ML estimates for materials that may not exist.

compound & functional & remark & hole barrier from the first layer into the second [eV] \\
\hline
SiGe (Ge fraction 0.28125)/Sn heterostructure, coherently strained to (001)-oriented Si & ML-HSE06 + SOC & this method failed a lab check & -0.8 \\